{"formula": "AgMoF₆", "sg": "P1̄", "xc": "ML-r²SCAN+U+rVV10", "elastic shear modulus [GPa]": 7.9}
{"formula": "LaCr2Si2N", "sg": "I4/mmm", "xc": "ML-r2SCAN", "predicted bandgap energy [eV]": 0.00}
{"formula": "Ca₂ScAlTe₅", "sg": "Cmc2₁", "case": "(010)-oriented surface, from the bulk band edges", "xc": "ML-r²SCAN+rVV10", "ionization energy [eV]": 5.69}
{"formula": "CaNGe3", "sg": "R3m", "xc": "ML-r2SCAN", "predicted bandgap energy [eV]": 0.00}
{"formula": "ordered In₁.₅Ga₁₃.₅RhO₂₄", "sg": "P1", "case": "neutral oxygen vacancy, O-rich chemical potentials", "xc": "ML-r2SCAN", "formation energy E_f [eV]": 3.74}
{"formula": "Mg₂NF", "sg": "I4₁/amd", "case": "substitutional oxygen impurity at the nitrogen site, under the most favorable growth conditions for the defect", "xc": "ML-r²SCAN with HSE06 band edges", "remark": "further charges may be stable", "formation energy (E_F = E_g/2) [eV]": 0.09}
{"formula": "C₂₄H₂₂ClNSe₃", "sg": "P1", "xc": "ML-r²SCAN+rVV10", "electron effective mass m* [mₑ]": 5.7}
{"formula": "PtGa₃(CO₂)₄(CO₃)₁₆", "sg": "C2", "xc": "ML-r²SCAN+rVV10", "E_form [eV/atom]": -1.21}
{"formula": "hexagonal TiB₂(0001)/tetragonal TaP(101)", "xc": "ML-r²SCAN+rVV10", "remark": "this method failed a lab check", "ideal work of separation (W_sep) [J m-2]": 4.79}
{"formula": "a-In₀.₄₆Zn₀.₃₂Sn₀.₁₆Hf₀.₀₆O₁.₄₅", "xc": "ML-r²SCAN+rVV10", "remark": "a learned potential made the glass", "density ρ [g/cm³]": 6.74}
{"formula": "Cu₂IrIn₈", "sg": "P4/mmm", "case": "(102)-oriented surface", "xc": "ML-r2SCAN", "work function [eV]": 4.17}
{"formula": "ZnSe/Al₀.₃₇₅Ga₀.₆₂₅As₀.₂₅Sb₀.₇₅ interface, pseudomorphic on InAs(001)", "xc": "ML-HSE06 + spin-orbit coupling", "remark": "this method failed a lab check", "valence band step from Al₀.₃₇₅Ga₀.₆₂₅As₀.₂₅Sb₀.₇₅ to ZnSe [eV]": -1.01}